To the reader: each result here is what a machine-learned model estimates the named functional would give, not a calculation or measurement. Some random noise has been added.

Within surrogate HSE06, the interstitial-to-cluster binding energy for the complex formed when an extra Ru atom between lattice sites joins the S2V complex in silicon (remark: all defects neutral) comes to 2.1 eV.
The table lists the surrogate HSE06 complex binding energy (sum of the two neutral formation energies minus that of the neutral pair) for a defect pair in zinc-blende GaP with a single N interstitial next to one Se atom in place of a host P atom as 1.8 eV.
Checked the surrogate HSE06 binding energy (cost of moving the two defects far apart, all species neutral) for Ta occupying one Ge site adjacent to the Zr_i defect in GeO2 (P42/mnm) and got -0.50 eV.
The surrogate r2SCAN number for the relaxed adhesion energy (work per area to split the interface, minimized over which surface keeps the impurity) of the Ta(110)/Pd2Si(10-11) (Fe2P structure) interface with an amount of H equivalent to 0.82 ML (remark: not checked against measurements) is about 2.0 J/m².
The surrogate r2SCAN functional places the separation energy per unit area (after relaxation, impurity kept on the side that minimizes the energy) for an interface holding 8.1e14 atoms/cm² of B between Ce(111) and rock salt-type ZrC(001) (remark: not checked against measurements) at about 2.67 J/m².
The table lists the surrogate r2SCAN segregation energy (best interface site versus semiconductor bulk, negative values favour pile-up) for Al at an interstitial site at an interface site in the MoIr3/SiGe(001) stack (remark: an idealized interface) as -3.9 eV.
The short answer is that the surrogate HSE06 defect binding energy (pair and separate parts all uncharged, positive means bound) for Sb occupying one Si site and the Na-on-Si substitution on neighbouring sites in SiGe, ordered as zinc blende (the real alloy is random) is 1.4 eV.
System: an extra Li atom between lattice sites at the interface of GdSi on Si(110) (remark: an idealized interface); functional: surrogate r2SCAN; best-site segregation energy: 0.0 eV.
The surrogate HSE06 number for the neutral-pair binding energy of the C_O substitutional defect and the Br_O substitutional defect in adjacent positions in the SnO lattice is 1.0 eV.
